Throughout this document, values are a machine-learned model's estimates of what the named functional would produce, not calculations or measurements. Some random noise has been added.

Going by ML-predicted HSE06, the binding energy (neutral pair relative to its separate neutral parts, positive if bound) for interstitial Co with one Ru atom in an interstitial position as its nearest neighbour in SrTiO3 should be 0.5 eV.
The table lists the ML-predicted r2SCAN segregation energy for a single F interstitial at the interface that Si(110) forms with Nb2Se3 (remark: an idealized interface) as -1.58 eV.
Entry for one Nb atom in place of a host Ge atom directly beside Mg substituting for Ge in Ge (Fd-3m): ML-predicted HSE06 pairing energy (isolated neutral defects minus neutral pair, positive if bound) = about 2.0 eV.
For N occupying one O site adjacent to Ti substituting for La in La2O3 (P-3m1), the ML-predicted HSE06 defect-pair binding energy (all species neutral, positive for attraction) is 4.17 eV.
Question: For rhombohedral LaAlO3 with a single La vacancy sitting right next to one Mo atom in place of a host La atom (remark: all defects neutral), what is the pair binding energy in ML-predicted HSE06? Answer: 1.40 eV.
Next is the defect in germanium made by adding the W_i defect to a cluster of four As substituted next to a vacancy (remark: all defects neutral), where ML-predicted HSE06 puts the binding energy of the added interstitial at about 2.1 eV.
The entry for a pair of adjacent defects in SiGe, ordered as zinc blende (the real alloy is random) comprising a single Re atom replacing Ge and one Co atom in place of a host Ge atom (remark: all defects neutral) records the ML-predicted HSE06 binding energy as about 0.5 eV.
For the first-neighbour pair formed by the Ta interstitial and C on the Ge sublattice in Ge (Fd-3m) (remark: all defects neutral), we find the ML-predicted HSE06 pair binding energy to be 1.4 eV.
Going by ML-predicted r2SCAN, the relaxed work of separation for Ag(001) on Si-ended V3Si(111) (A15 structure) with 9.7 atoms/nm² of Cr where the two meet (remark: not checked against measurements) should be 2.0 J/m2.
For the interfacial work of separation of the Pb(111)/V-ended V2AlC(0001) (211 MAX structure) boundary decorated with an amount of N equivalent to 1.11 ML (remark: this method has passed no lab check, and failed one on pairs that react), ML-predicted r2SCAN+rVV10 yields about 1.2 J/m2.
Within ML-predicted r2SCAN, the solute segregation energy (energy with the dopant at its preferred interface site less that with it in the semiconductor) for B substituting for Si at the interface of W5Si3 on Si(111) (remark: an idealized interface) comes to -1.12 eV.
We consider the Au_i defect and one Nb atom in an interstitial position side by side in bulk 2H-WSe2, for which the ML-predicted HSE06 binding energy (separated minus paired, all defects neutral) is 1.06 eV.
Applied to the dopant-decorated vacancy CAlV in germanium, ML-predicted HSE06 gives the full dissociation energy (cost of separating the cluster into a vacancy and individual dopants, all neutral) as 0.7 eV.
ML-predicted r2SCAN predicts the bulk-to-interface transfer energy (dopant energy at the best interface site minus that in the semiconductor) for the Nb_i defect at the interface of Si(001) with an overlayer of amorphous Ta0.9Nb0.1O2.5 (remark: an idealized interface; a learned potential made the glass) to be -0.1 eV.
